Ta₂B(101) [I4/mcm] grown on SrS(100) [Fm3̄m]
functional: ML-r2SCAN+rVV10
remark: this method failed a lab check
separation work: 1.32 J/m^2

La₅Y in P4/mmm
functional: ML-HSE06
estimated energy gap: 0.00 eV

BiInTe in Pbam
functional: ML-r2SCAN+rVV10
hole effective mass: 0.44 m_e

C₂₂H₁₆F₆N₄O₈S₂U in P1̄
functional: ML-r2SCAN+rVV10
hole effective mass: 12.1 m_e

Hf2Ge4W3N12 in P-3
functional: ML-r2SCAN
bulk elastic modulus: 95 GPa

Y₃W₂O₆ in P312
functional: ML-r2SCAN
ħω_p: 1.76 eV

CaP₄Te in Pmn2₁
functional: ML-HSE06
estimated energy gap: 0.81 eV

UCd10I18Br2 in Pm
functional: ML-r2SCAN+rVV10
formation energy: -0.73 eV/atom

a-Ca₀.₉Al₀.₁O₁.₀₅–Si interface
functional: ML-r2SCAN with hybrid band edges
remark: a learned potential made the glass; this method failed a lab check
conduction band discontinuity (barrier for electrons): 1.27 eV

Be2ZnSi8P6 in I41/amd, Cr on Si's site, in the growth that favours it most
functional: ML-r2SCAN with HSE06 band edges
remark: further charges may be stable
formation energy ΔEf with the Fermi level at the center of the bandgap: 1.95 eV

TaSnCoN(101̄0) slab in P3m1
functional: ML-r2SCAN
E_surf: 1.25 J/m^2

amorphous SiScAlOxNy (Si:Sc:Al = 67:25:8, O:N = 65:35)
functional: an ML model of a learned potential
ρ: 2.92 g/cm3

Ba₄Sb₂O(101) [I4/mmm] with an InP(110) [F4̄3m] overlayer
functional: ML-r2SCAN+rVV10 with HSE06 band edges
valence band offset (InP relative to Ba₄Sb₂O): -0.86 eV

solid solution of oxygen in silver at a temperature of 600 K
functional: ML-r2SCAN
free energy of solute segregation to grain boundaries: -0.36 eV

KCu₄O(PO₄)₂Cl in P2₁/c
functional: ML-r2SCAN+U
bulk elastic modulus: 74 GPa

Sr2Ta4Zn3Ge7C2 in R-3m
functional: ML-r2SCAN
ħω_p: 2.79 eV